ML-r2SCAN+rVV10 gives Be2GeSiAs4 (Cc) an effective mass of holes of 0.3 m_0.
ML-r2SCAN gives Ca₂Ti₄O₉F₂ (C2/m, monoclinic) an effective mass of holes of 5 m_0.
ML-r2SCAN+rVV10 gives Ba₃SmInS₆ (R-3c, rhombohedral) an effective mass of holes of 2.0 m_0.
ML-r2SCAN+U gives NaMnPO₄ (sodium manganese phosphate) (R3m, rhombohedral) an effective mass of holes of 6 m_0.
ML-r2SCAN+rVV10 predicts that RbSrSbBr₆ (P3₁, trigonal) has an effective mass of holes of 7 m_0.
ML-r2SCAN gives CaSiN₂ (calcium silicon nitride) (I-42d, tetragonal) an effective mass of holes of 1.3 m_0.
ML-r2SCAN+rVV10 gives CsCaAs (P6₃/mmc, hexagonal) an effective mass of holes of 1.0 m_0.
ML-r2SCAN+rVV10 gives Rb₃K₂TlI₆ (C2/m, monoclinic) an effective mass of holes of 4 m_0.
ML-r2SCAN+U predicts that K₄Ni(Ta₂O₇)F₂ (Imma, orthorhombic) has an effective mass of holes of 1.7 m_0.
ML-r2SCAN+rVV10 predicts that Ge9H25C20S8N9 (P-1) has an effective mass of holes of 6 m_0.
ML-r2SCAN+U gives Mn(SO₄)₂ (manganese(IV) sulfate) (C2/m, monoclinic) an effective mass of holes of 9 m_0.
ML-r2SCAN predicts that Mg₂PdF₈ (C2/m, monoclinic) has an effective mass of holes of 7 m_0.
ML-r2SCAN+U predicts that CoVO₄ (C2/m, monoclinic) has an effective mass of holes of 4 m_0.
ML-r2SCAN predicts that Pr₄O₄(PO₄)Cl (Pmn2₁, orthorhombic) has an effective mass of holes of 6 m_0.
ML-r2SCAN+U predicts that LaNiInRuO₆ (P4₂, tetragonal) has an effective mass of holes of 5 m_0.
ML-r2SCAN+rVV10 gives C₁₆H₁₆BrNTe₂ (P-1, triclinic) an effective mass of holes of 5 m_0.
ML-r2SCAN gives CsMgCoAgF10 (P-1) an effective mass of holes of 15 m_0.
ML-r2SCAN gives NdLa₂O₄At (P4/mmm, tetragonal) an effective mass of holes of 1.0 m_0.
ML-r2SCAN gives Rb₃AsO₃S (P2₁/c, monoclinic) an effective mass of holes of 23 m_0.
ML-r2SCAN+rVV10, averaged at 300 K gives YTaO4 (P21/c) an average hole effective mass of 2.9 m_0.
ML-r2SCAN+rVV10 predicts that Sr₂MgTe₃ (Pnma, orthorhombic) has an effective mass of holes of 0.9 m_0.
ML-r2SCAN gives KNa₈Mg₇AgSb₈ (P4/nmm, tetragonal) an effective mass of holes of 0.6 m_0.
ML-r2SCAN predicts that Ba2Pb2ZrO6 (R-3) has an effective mass of holes of 1.1 m_0.
ML-r2SCAN+rVV10 gives BAsO₃Se (P3₁, trigonal) an effective mass of holes of 2.8 m_0.